Surrogate-model predictions for possibly hypothetical materials (not simulated directly):

ML-r2SCAN+rVV10 run on Mg3PdSn2 [Pnma] finished: Young's modulus = 57 GPa
ML-r²SCAN run on Hf9C5O2 [R-3c, rhombohedral] finished: hydrostatic bulk modulus = 208 GPa
ML-r2SCAN with spin–orbit coupling run on KNaPrNbO5 [P4/nmm, tetragonal] finished: valence spin splitting = 0.00 meV
ML-r2SCAN with spin–orbit coupling run on strontium magnesium hafnium oxide (Sr3MgHf2O8) [P-3m1, trigonal] finished: conduction spin splitting = 0.0 meV
ML-r²SCAN run on HfZr7Mo16O64 [C2/m] finished: elastic constant (C44) = 22.6 GPa
ML-r²SCAN run on Bi3Ni3O11 [Pn-3] finished: size of the spin polarisation at Fermi level = 85.4 %
ML-r²SCAN run on intermetallic Mg2ZnGa [Amm2, orthorhombic] finished: interband ε2 (1.5 eV) = 28.6
ML-r²SCAN run on Mn2Se3 [P-6m2] finished: interband ε2 (1.5 eV) = 11.0
ML-r²SCAN run on LaBiTa2O8 [I-4m2] finished: electron Frohlich coupling = 3.50
ML-r²SCAN run on terbium iridium germanide (TbIrGe) [P-62m, hexagonal], neutral Ge vacancy (remark: 4f moments left out) finished: change of the net moment by a vacancy = 0.000 μB
ML-r2SCAN+U run on CoPaO4 [P4/nbm], (110) surface finished: filled surface states above valence top = 0.190 eV
ML-r2SCAN with spin–orbit coupling run on Cs5AgO2Se [P4/mmm, tetragonal] finished: valence spin splitting = 0.00 meV
ML-r²SCAN run on Ba2PdGaAl6 [R-3m] finished: unscreened plasma energy of free electrons = 3.26 eV
ML-r2SCAN+U run on HgMnO(PO4) [C2/c, monoclinic] finished: Debye temperature of the mean phonon frequency = 816 K
ML-r2SCAN+U run on Mg3NiO4 [Cmcm] finished: largest atomic moment = 1.68 μB
ML-r2SCAN with spin–orbit coupling run on bismuth niobium oxide (BiNb3O9) [P2_1/m, monoclinic] finished: conduction spin splitting coefficient α = 0.0000 eV Å
ML-r²SCAN run on YRuSn2 [Cmcm] finished: resistivity times mean free path = 22.2 ×10⁻¹⁶ Ω m²
ML-r2SCAN+rVV10 run on barium yttrium arsenide (BaYAs) [P4/nmm, tetragonal] finished: interband ε2 (1.25 eV) = 8.4
ML-r²SCAN run on strontium aluminum silicide (SrAl6Si2) [P4/mmm, tetragonal] finished: least unscreened plasma energy over polarisations = 5.16 eV
ML-r²SCAN run on intermetallic Ru2Al [P6_3/mmc, hexagonal] finished: mean sound speed = 3.72 km/s
ML-r²SCAN run on thallium gallium oxide (TlGaO2) [P2_1/m, monoclinic] finished: minimum lattice thermal conductivity = 0.642 W/(m K)
ML-r2SCAN+rVV10 run on orthorhombic Rb2PtS2 (001)/orthorhombic germanium selenide (100) stack finished: interface dipole = -1.94 eV
ML-r2SCAN+rVV10 with HSE06 band edges run on cubic aluminum arsenide (110)/orthorhombic calcium zirconate (010) junction, fit 3 finished: conduction offset (film less substrate) = -0.49 eV
ML-r2SCAN+rVV10 shifted to the HSE06 gap run on RbHCl2 [I4/mcm, tetragonal] finished: estimated onset above band gap = 0.082 eV
ML-r²SCAN run on lithium calcium vanadium oxide (LiCaVO4) [Cmcm, orthorhombic] finished: estimated least direct gap = 4.00 eV
ML-r2SCAN+rVV10 shifted to the HSE06 gap run on BaTcTe4I [C2/m] finished: onset of direct absorption at 1 per μm = 1.13 eV
ML-r²SCAN run on NbBO4 [I4_1/a, tetragonal], (110) slab finished: estimated gap at face = 3.14 eV
ML-r²SCAN run on AlMn4 [I-4] finished: states at Fermi level = 0.62 per eV per atom
ML-r2SCAN+rVV10 run on lithium bismuth indium bromide (Li2BiInBr6) [R3, rhombohedral] finished: hole mass (along c) = 1.57 m_e
ML-r²SCAN run on Lu2Si2O7 [C2/m, monoclinic] finished: reflectance below the gap = 0.077
ML-r²SCAN run on Hf2Mn2Al4Fe19 [C2/c] finished: magnon bandwidth = 458 meV
ML-r²SCAN run on intermetallic CaTiPd2 [P4/mmm, tetragonal] finished: daylight through a 10 nm film = 36.5 %